# Neural-network predictions for materials that may not exist

- ZnCo2Cl6 (space group C2/c): ML-r2SCAN+U+rVV10 hole effective mass mh* 7.0 m_e
- NaLa2Ag2Ti2O12 (space group Cm): ML-r2SCAN+U hole effective mass mh* 5.0 m_e
- Pm2Br3Cl3 (space group P1): ML-r2SCAN+rVV10 hole effective mass mh* 2.46 m_e
- Cu2ZrTiO6 (space group Fm-3m): ML-DFT-r2SCAN hole effective mass mh* 2.05 m_e
- Co(BF4)2 (space group C2/c): ML-r2SCAN+U+rVV10 hole effective mass mh* 36 m_e
- RaBe2(PO4)2 (space group P-1): ML-DFT-r2SCAN hole effective mass mh* 6.4 m_e
- FeSc3O8 (space group C2): ML-r2SCAN+U hole effective mass mh* 4.7 m_e
- Mn2O(SeO4) (space group C2/m): ML-DFT-r2SCAN hole effective mass mh* 4.4 m_e
- Mg2Hf3Zr2O12 (space group P-1): ML-DFT-r2SCAN hole effective mass mh* 4.3 m_e
- Rb2PdO2 (space group I4/mmm): ML-DFT-r2SCAN hole effective mass mh* 8.7 m_e
- HgCd3S4 (space group P-43m): ML-r2SCAN+rVV10 hole effective mass mh* 0.89 m_e
- Lu6TeO12 (space group R-3): ML-DFT-r2SCAN hole effective mass mh* 4.3 m_e